Estimates from a network trained on simulations for known or invented materials:

[ML-r2SCAN+rVV10 with HSE06 band edges] cubic SrTl(110) contact on tetragonal Bi2OS2(001) (remark: this method failed a lab check): ΦBn = -0.48 eV